Predictions of a model fitted to DFT for materials that may not exist (not first-principles results)

Ca2MnN2 [P-3m1] was studied in ML-r2SCAN, where its effective mass of electrons in the (001) plane equals 1.09 m0. Within ML-r2SCAN, Al₂CS [P4₁2₁2] is found to have a predicted smallest valence-to-conduction band separation at the same k-point of 2.15 eV. rhombohedral InSe(0001) grown on orthorhombic Li₂PdO₂(001) was studied in ML-r2SCAN+rVV10, where its interface dipole Δ equals 0.40 eV. TiWTc₂ [Fm3̄m] was studied in ML-r2SCAN, where its 11 component of the elastic stiffness tensor in Voigt notation equals 515 GPa. PdB₂O₄ [I4̄2d] was studied in ML-r2SCAN, where its specific heat cv at 298 K equals 0.492 J/(g K). Within ML-r2SCAN, Y2InS [Cmcm] is found to have a 66 component of the elastic stiffness tensor in Voigt notation of 37.2 GPa. Within ML-r2SCAN+rVV10, Sc₄SnSb₂Se [P2/m] (remark: probably metallic, and in good metals electrons carry most of the heat) is found to have a glass limit of κ_lat of 0.690 W/m-K. Within ML-r2SCAN, MgIn₆Al₈ [P31m] is found to have a crystal density of 4.72 g/cm³.